# Approximate values from a learned model for known or invented materials

CuNbO₃ (copper niobium oxide) (P2₁/c), (010) face, from the bulk band edges
functional: ML-r²SCAN
valence band maximum below the vacuum level: 5.50 eV

La2FeTe4 (R-3m), (01-12) surface, from the bulk band edges
functional: ML-r²SCAN+rVV10
valence band maximum below the vacuum level: 4.78 eV

TlV₄O₁₀ (thallium vanadium oxide) (P1̄), (001) face, from the bulk band edges
functional: ML-r²SCAN
valence band maximum below the vacuum level: 5.21 eV

Al4Si33C36 (P3m1), (0001) surface, from the bulk band edges
functional: ML-r²SCAN
valence band maximum below the vacuum level: 5.05 eV

Cu2W(CN)8 (I4/mcm), (211) surface, from the bulk band edges
functional: ML-r²SCAN
valence band maximum below the vacuum level: 6.11 eV

Ni₂MoO₄ (nickel molybdenum oxide) (Fd3̄m), (100) face, from the bulk band edges
functional: ML-r²SCAN
valence band maximum below the vacuum level: 5.26 eV

(001) Mg₃Ti₄SiO₁₀ surface (P2₁), from the bulk band edges
functional: ML-r²SCAN
valence band maximum below the vacuum level: 3.58 eV

calcium chromate (CaCrO₄) (I4₁/amd), (111) face, from the bulk band edges
functional: ML-r²SCAN
valence band maximum below the vacuum level: 6.79 eV

ZnPtCl₆ (zinc platinum chloride) (R3̄), (112̄0) face, from the bulk band edges
functional: ML-r²SCAN
valence band maximum below the vacuum level: 8.03 eV

SnO2 (P3221), (10-10) surface, from the bulk band edges
functional: ML-HSE
valence band maximum below the vacuum level: 9.64 eV

(100) C₁₄H₃₀CoCl₂O₁₆ surface (P1̄), from the bulk band edges
functional: ML-r²SCAN+U+rVV10
valence band maximum below the vacuum level: 6.00 eV

SrCaSi (Pnma), (001) surface, from the bulk band edges
functional: ML-HSE
valence band maximum below the vacuum level: 2.58 eV

(001) Nd₂Zr₃O₈Br₂ surface (Pbcn), from the bulk band edges
functional: ML-HSE
remark: 4f levels left out
valence band maximum below the vacuum level: 8.01 eV

CuTi2O2(TaO4)2 (P21/c), (11-3) surface, from the bulk band edges
functional: ML-HSE
valence band maximum below the vacuum level: 8.34 eV

Ag₂CoSnS₄ (silver cobalt tin sulfide) (I4̄), (100) face, from the bulk band edges
functional: ML-r²SCAN+rVV10
valence band maximum below the vacuum level: 6.19 eV

ScSe2Br4 (P-1), (01-1) surface, from the bulk band edges
functional: ML-r²SCAN+rVV10
valence band maximum below the vacuum level: 6.60 eV

SZO (SrZrO₃) (R3̄c), (011̄2) face, from the bulk band edges
functional: ML-r²SCAN
valence band maximum below the vacuum level: 5.11 eV

lanthanum oxyiodide (LaOI) (P4/nmm), (100) face, from the bulk band edges
functional: ML-HSE
valence band maximum below the vacuum level: 5.92 eV

SnLi2P2 (P-3m1), (0001) surface, from the bulk band edges
functional: ML-r²SCAN
valence band maximum below the vacuum level: 3.58 eV

Ga3AsS3 (P21/c), (011) surface, from the bulk band edges
functional: ML-r²SCAN+rVV10
valence band maximum below the vacuum level: 5.98 eV

GaP (P63mc), (11-20) surface, from the bulk band edges
functional: ML-HSE
valence band maximum below the vacuum level: 5.59 eV

AgGa2SbTe2 (I-4m2), (112) surface, from the bulk band edges
functional: ML-r²SCAN+rVV10
valence band maximum below the vacuum level: 4.80 eV

La5CoO5F8 (Cmcm), (130) surface, from the bulk band edges
functional: ML-HSE
valence band maximum below the vacuum level: 6.36 eV

(H3O)Cl·H2O (P21/c), (10-1) surface, from the bulk band edges
functional: ML-HSE
valence band maximum below the vacuum level: 8.09 eV

Li₄SnSe₄ (lithium tin selenide) (Pnma), (101) face, from the bulk band edges
functional: ML-HSE
valence band maximum below the vacuum level: 5.80 eV

Tl4Zn3F10 (Cmce), (001) surface, from the bulk band edges
functional: ML-HSE
valence band maximum below the vacuum level: 7.11 eV

Li4MgPoO6 (C2), (10-1) surface, from the bulk band edges
functional: ML-r²SCAN
valence band maximum below the vacuum level: 6.60 eV

(011̄) C₉H₁₀N₂S surface (P1̄), from the bulk band edges
functional: ML-r²SCAN
valence band maximum below the vacuum level: 5.31 eV

(113) Mg₅₆Si₇CN₄₈ surface (F222), from the bulk band edges
functional: ML-HSE
valence band maximum below the vacuum level: 4.40 eV

calcium cyanamide (CaCN₂) (R3̄m), (0001) face, from the bulk band edges
functional: ML-r²SCAN
valence band maximum below the vacuum level: 5.03 eV

(001) SbAlO₄ surface (C2/m), from the bulk band edges
functional: ML-r²SCAN+U
valence band maximum below the vacuum level: 7.98 eV

Zr₂W₂O₇ (zirconium tungsten oxide) (Fd3̄m), (110) face, from the bulk band edges
functional: ML-r²SCAN+U
valence band maximum below the vacuum level: 4.28 eV